Note: every value here is a machine-learned estimate of the named method's result; none was calculated or measured. Some random noise has been added.

Method: ML-predicted HSE06; property: binding energy (positive if they attract) (between neutral defects); structure: a defect pair of a Sn-for-W substitution and a Sn-for-W substitution in 2H-WSe<sub>2</sub>; value: 0.6 eV.
For the Ni-Si pair (Niᵢ–Si(Ga)) in zincblende GaAs (F4̄3m, No. 216), we find the ML-predicted HSE06 binding energy (positive if they attract) (between neutral defects) to be 0.51 eV.
The binding energy (positive if they attract) (between neutral defects) that ML-predicted HSE06 assigns to a vacancy of Al next to Sb on Al's site in α-Al2O3 (R-3c) is 8.3 eV.
For a single manganese atom replacing Te immediately neighbouring beryllium occupying one Te site in single-layer MoTe₂, the association energy (energy released on pairing, with all species neutral) at the ML-predicted HSE06 level of theory is 0.6 eV.
The ML-predicted HSE06 prediction for the E_bind (neutral pair from neutral constituents, positive means attraction) of La on Cu's site next to interstitial B in Cu2O (Pn-3m) is 1.3 eV.
The table lists the ML-predicted HSE06 Eb (neutral defects, energy released on pairing) for the titanium-vacancy pair (Tiᵢ–V_O) in sinoite (disilicon dinitride oxide) as 2.47 eV.
The ML-predicted HSE06 value of the binding energy (positive if they attract) (between neutral defects) for Sc_Zn-Ti_Zn in zinc telluride (ZnTe) (F-43m) is 0.85 eV.
In the case of a Nb dopant on a Cd site complexed with the Na interstitial (Nb_Cd–Na_i) in zinc-blende cadmium telluride, the E_bind for neutral pair from neutral constituents (energy cost of separating the pair) from ML-predicted HSE06 is 0.2 eV.
The ML-predicted HSE06 result for the binding energy (positive if they attract) (between neutral defects) of the Cu(i)-Li(Be) associate in wurtzite beryllium oxide is 7.91 eV.
Density functional theory with ML-predicted HSE06 puts the binding energy (positive if they attract) (between neutral defects) for Ge substituting for Zn adjacent to Hf substituting for In in ZnGaInO4 (P2/m, no. 10, an ordered alloy) at about -0.5 eV.
According to ML-predicted HSE06, the binding energy of the complex (positive if bound) for neutral pair from neutral constituents for a Ru interstitial defect complexed with a Se-on-S substitution (Ru_i–Se_S) in 2H-MoS2 (P6_3/mmc) equals about 0.2 eV.
Within ML-predicted HSE06, the binding energy for neutral defects (> 0 is attractive) for interstitial Mo next to interstitial W in monoclinic ZrO2 (P21/c) comes to 0.5 eV.
The entry for As<sub>O</sub>-Au<sub>i</sub> in rhombohedral lanthanum aluminium oxide records the ML-predicted HSE06 binding energy (positive if they attract) (between neutral defects) as about 1.86 eV.
For the E_b for neutral defects (energy cost of separating the pair) of the Nb(i)–Co(Sn) complex in rutile SnO2, ML-predicted HSE06 yields 4.8 eV.
